Machine-learning estimates, not calculations

- PtSn(10-11)/SnTe(100) interface: estimated r2SCAN+rVV10 (remark: this method failed a lab check: work of separation) ideal work of separation 1.6 J/m2
- TmTl(111)/MgAu(111) interface: estimated r2SCAN+rVV10 ideal work of separation 2.22 J/m2
- Co(0001) coating on Ca-ended CaTiO3(010): estimated r2SCAN+rVV10 (remark: this method failed a lab check: a work of adhesion's change between two substrates) ideal work of separation 1.17 J/m2
- V(111)/ScF3(110) interface: estimated r2SCAN+rVV10 (remark: this method failed a lab check: work of separation) ideal work of separation 1.29 J/m2
- Pd(111) coating on Ta-ended tungsten carbide-type TaN(10−12): estimated r2SCAN+rVV10 (remark: this method has passed no lab check, and failed one on pairs that react) ideal work of separation 4.86 J/m2
- V2MoO8(010)/BaCu2Se2(100) interface: estimated r2SCAN+rVV10 ideal work of separation 1.32 J/m2
- Fm-3m Li3Sb(111) on R-3m TlBiTe2(0001): estimated r2SCAN+rVV10 ideal work of separation 0.66 J/m2
- Ba3P4(110)/GaP(100) interface: estimated r2SCAN+rVV10 ideal work of separation 0.83 J/m2
- YAg(110)/LuRh2(111) interface: estimated r2SCAN+rVV10 ideal work of separation 3.62 J/m2
- Cs(110)/CoGa(110) interface: estimated r2SCAN+rVV10 ideal work of separation 0.96 J/m2
- Zr5Si3(10-10)/SrTa2O6(001) interface: estimated r2SCAN+rVV10 (remark: this method failed a lab check: work of separation) ideal work of separation 2 J/m2
- CsPbF3(100)/Ge2ON2(110) interface: estimated r2SCAN+rVV10 ideal work of separation 0.96 J/m2
- HfSiS(001)/CsCuO(010) interface: estimated r2SCAN+rVV10 (remark: this method failed a lab check: work of separation) ideal work of separation 0.32 J/m2
- Fddd InOF(011) on Ibam Ba2ZnAs2(010): estimated r2SCAN+rVV10 ideal work of separation 1.38 J/m2
- AlB2-type YSi2(10-11)/CaZrO3(100) interface: estimated r2SCAN+rVV10 (remark: this method failed a lab check: work of separation) ideal work of separation 1.5 J/m2
- P213 RhSi(100) on C2/m TaSb2(10-1): estimated r2SCAN+rVV10 ideal work of separation 1.34 J/m2
- TiGa3(001)/TiSe(10-10) interface: estimated r2SCAN+rVV10 ideal work of separation 1.54 J/m2
- P6/mmm ZrB2(11-20) on Fm-3m ScB12(110): estimated r2SCAN+rVV10 ideal work of separation 4.47 J/m2
- RuAl(110) coating on AlN(11−20): estimated r2SCAN+rVV10 (remark: this method failed its lab check) ideal work of separation 2.4 J/m2
- K3Sb(10-10)/LiAlGe(110) interface: estimated r2SCAN+rVV10 ideal work of separation 0.42 J/m2
- Ir(111) coating on V-ended V2AlC(0001): estimated r2SCAN+rVV10 (remark: this method has passed no lab check, and failed one on pairs that react) ideal work of separation 6.29 J/m2
- Ti3Ge(110)/Th(100) interface: estimated r2SCAN+rVV10 ideal work of separation 2.67 J/m2
- Pm-3m ZrRu(110) on I4/mmm In(101): estimated r2SCAN+rVV10 ideal work of separation 2.64 J/m2
- NaCl(110)/YSF(10-10) interface: estimated r2SCAN+rVV10 ideal work of separation 0.57 J/m2
- Fd-3m HfMo2(110) on P63/mmc Zn(0001): estimated r2SCAN+rVV10 ideal work of separation 3.32 J/m2
- AuSn(0001)/HfMo2(100) interface: estimated r2SCAN+rVV10 ideal work of separation 3.82 J/m2
- MoN(11-20)/Au(111) interface: estimated r2SCAN+rVV10 ideal work of separation 2.4 J/m2
- Sr(10-10)/YCu5(11-21) interface: estimated r2SCAN+rVV10 ideal work of separation 1.68 J/m2
- BeTe(110)/CuInS2(110) interface: estimated r2SCAN+rVV10 ideal work of separation 1.33 J/m2
- Ti2AlN(0001)/Ti3O(0001) interface: estimated r2SCAN+rVV10 ideal work of separation 4.77 J/m2
- NbGe2(0001)/KLaO2(0001) interface: estimated r2SCAN+rVV10 (remark: this method failed a lab check: work of separation) ideal work of separation 0.35 J/m2
- Cs2SnCl6(111)/Ba4As2O(001) interface: estimated r2SCAN+rVV10 ideal work of separation 0.77 J/m2